Calculated results with some random noise added

When Cl_{i} diffusion in monoclinic zirconia (q=-1) is calculated with approximate r2SCAN meta-GGA (remark: The r2SCAN search in 240 sites also met a path whose top is at only about 1.1 eV), the (1 0 0) in-plane migration barrier is 2.09 eV.
We ran approximate r2SCAN meta-GGA on P migration by the vacancy mechanism in NiSi (Pnma) (orthorhombic, on Si's site, paired with a vacancy of Si) and found that its migration energy along at least the [0 1 0] direction is 1.63 eV.
When Sn_{i} diffusion in hexagonal boron nitride (q=+2) is calculated with approximate r2SCAN meta-GGA, the (0 0 1) in-plane migration barrier is 0.25 eV.
We ran approximate HSE06 hybrid DFT on Fe_{i} diffusion in diamond-cubic carbon (q=+1, unpaired electrons: 1) and found that its barrier to long-range migration in three dimensions is 0.86 eV.
We ran approximate HSE06 hybrid DFT on S migration by the interstitial mechanism in Si2N2O (Cmc21) (orthorhombic, charge 0) and found that its migration barrier along [0 0 1] is 0.67 eV.
When Cl migration by the vacancy mechanism in SnO (P4/nmm) (tetragonal, on O's site, paired with a vacancy of O, charge +3) is calculated with approximate HSE06 hybrid DFT (remark: The lowest form's or the saddle's largest moves, in the smaller cell and then in HSE06, add up to over 0.8 Å, so HSE06's value is less sure), the (0 0 1) in-plane migration barrier is 1.45 eV.
When C_{i} diffusion in zinc-blende aluminum arsenide (q=0, unpaired electrons: 2) is calculated with approximate r2SCAN meta-GGA (remark: The search reached its limit of time before it had tried every likely hop, so a lower path is likelier than usual; If the spin changes on the way, to 0 unpaired electrons, the barrier in r2SCAN could be as low as 0.93 eV; If the spin changes on the way, to 0 unpaired electrons, the barrier in HSE06 could be as low as 0.80 eV), the barrier to long-range migration in three dimensions is 1.73 eV.
We ran approximate HSE06 hybrid DFT on Ni migration by the interstitial mechanism in BAs (F-43m) (zinc-blende, charge 0) and found that its barrier to long-range migration in three dimensions is 1.05 eV.
We ran approximate r2SCAN meta-GGA on Cr_{i} diffusion in zinc-blende gallium phosphide (q=+1, unpaired electrons: 5) and found that its barrier to long-range migration in three dimensions is 0.79 eV.
We ran approximate r2SCAN meta-GGA on Pd migration by the interstitial mechanism in GaSb (F-43m) (zinc-blende, charge 0) and found that its barrier to long-range migration in three dimensions is 0.4 eV.
When Br_{i} diffusion in rhombohedral yttrium oxyfluoride (q=+1) is calculated with approximate r2SCAN meta-GGA, the barrier to long-range migration in three dimensions is 1.42 eV.
We ran approximate r2SCAN meta-GGA on calcium-vacancy-assisted migration of calcium-site gallium in fluorite-type calcium fluoride (q=-1) and found that its barrier to long-range migration in three dimensions is 1.68 eV.